Machine-learning estimates, not calculations

| compound | symmetry | system | functional | result |
|---|---|---|---|---|
| 3C-SiC | - | substitutional S on the C sublattice diffusing with a C vacancy with charge 0 | estimated HSE06 | migration barrier 4.27 eV |
| zinc-blende BAs | - | interstitial Ge atom in the -2 charge state | ML-predicted r2SCAN | migration barrier 1.61 eV |
| BeO | P63mc | C interstitial, q = +2, wurtzite | surrogate r2SCAN | migration barrier 1.67 eV |
| HfSiO4 | I41/amd | Ar migration by the interstitial mechanism, zircon-type, charge 0 | ML-r2SCAN | migration energy 0.14 eV |
| zinc-blende GaP | - | Ca_int^+2 | ML-estimated HSE06 | hopping barrier for long-range diffusion 1.47 eV |
| LiTaO3 | R3c | W in interstitial configuration [0], rhombohedral | ML-estimated r2SCAN | migration barrier 1.78 eV |
| zinc-blende ZnTe | - | Mn_Zn-V_Zn pair in charge state -2 | ML-estimated HSE06 | activation energy for migration 1.3 eV |
| Si2N2O | - | +3 state of vacancy-mediated Cl_N (V_N partner), orthorhombic | surrogate r2SCAN | migration barrier 4.41 eV |
| ZnSe | F-43m | Mo in interstitial configuration in the +1 charge state, zinc-blende | ML-r2SCAN | migration barrier 0.85 eV |
| TaN | - | Co_N-V_N pair, WC-type | ML-predicted r2SCAN | hopping barrier for long-range diffusion 4.74 eV |
| ZrSiO4 | - | Ni(i)^+1, zircon-type | ML-estimated r2SCAN | migration barrier 0.37 eV |
| YOF | R-3m | Zr migration by the vacancy mechanism, rhombohedral, on Y's site, paired with a vacancy of Y, charge -2 | ML-estimated HSE06 | migration enthalpy 3.25 eV |
| GeO2 | P42/mnm | interstitial Ca with charge +2, rutile | estimated r2SCAN | hopping barrier for long-range diffusion 0.41 eV |
| ZrO2 | P42/nmc | Ru_int with charge +1, tetragonal | ML-HSE06 | energy barrier for diffusion (excluding formation) 1.91 eV |
| BN | - | Cr_i with charge +1, hexagonal | ML-r2SCAN | migration barrier 0.3 eV |
| GaSb | - | Ge_Ga–V_Ga complex with charge +2, zinc-blende | ML-estimated HSE06 | hopping barrier for long-range diffusion 2.04 eV |